Surrogate-model predictions

crystal & functional & work of separation [J/m²] \\
\hline
HfRu(110) [Pm$\bar{3}$m]/Tl(10$\bar{1}$1) [P6$_3$/mmc] & ML-r2SCAN+rVV10 & 2.03 \\
V$_8$N(100) [P4$_2$/mnm]/Lu(10$\bar{1}$0) [P6$_3$/mmc] & ML-r2SCAN+rVV10 & 3.75 \\
Ca$_3$SnO(110) [Pm$\bar{3}$m]/MgWO$_4$(010) [P2/c] & ML-r2SCAN+rVV10 & 0.81 \\
Ti$_6$Ge$_5$(010) [Ibam]/TiAl(001) [P4/mmm] & ML-r2SCAN+rVV10 & 4.1 \\